Estimates, from a fitted model

For each compound: ML-estimated fundamental band gap [electronvolts]; ML-estimated atomic volume Ω [Å³ per atom]; ML-estimated ΔH_f [eV/atom]
RuVO: 0.43 11.21 -1.3
Ti2KS3.99Se0.01: 0.51 21.3 -1.6
SrSiP2O8: 7.92 11.65 -3.0
InY4AsS9: 2.10 21.8 -1.7
P0.94N0.06: 0.94 20.4 -0.01
Ga0.31In1.69Se3: 1.93 27.8 -0.67
Ag2Zn(SnTe3)2: 0.59 30.9 -0.25
Sr2GaGeN: 0.66 23.4 -0.72
Zn0.05Ga0.95Sb0.97Te0.03: 0.75 28.5 -0.21
Al2Li2Bi2S3Cl8: 2.58 24.7 -1.4
Sc2SnS4: 1.61 21.8 -1.6
Sn0.8La0.2O2: 3.83 12.87 -2.3
FeBr3O9: 2.47 14.77 -0.25
CsYS2: 3.89 28.8 -2.2
SrPr2ZnO5: 4.43 14.23 -3.2
LiBiP2S6: 1.94 22.0 -0.53
K2Mo2Se1.8Si0.2O11: 3.23 15.33 -1.8
MnS0.45Se0.55: 2.82 22.1 -0.9
Sn2Sb2Te2Se3: 0.60 29.0 -0.30
Mo0.93Ta0.07Se2: 1.45 20.1 -0.79
Sm2Ba3O6: 4.36 18.76 -3.3
As0.15Si0.85 (Cmce): 0.86 20.0 -0.04
Gd3.2Sc0.8S6: 1.78 22.0 -2.3
Si5SC4: 2.79 11.82 -0.41